A fitted model's guesses for materials that may not exist:

[ML-r2SCAN] Ca4RhAg3 (R-3m): hydrostatic bulk modulus = 47 GPa
[ML-r2SCAN] Y5Cu4As (P4/mmm): hydrostatic bulk modulus = 77 GPa